Estimates for ideal, clean interfaces

We ran surrogate r²SCAN+rVV10 on hexagonal Tl(10-11) deposited on cubic LaSb(100) and found that its work of separation is 0.85 J/m².